Estimated by a model fitted to DFT

germanium, Be at a site normally held by Ge as a nearest neighbour of an empty Ge lattice site; surrogate HSE06; binding energy (positive if they attract) (Fermi level at the valence band's top): 0.85 eV
β-Ga2O3, extra H atom between lattice sites with an extra Co atom between lattice sites as its nearest neighbour; surrogate HSE06; binding energy (positive if they attract) (between neutral defects): -0.01 eV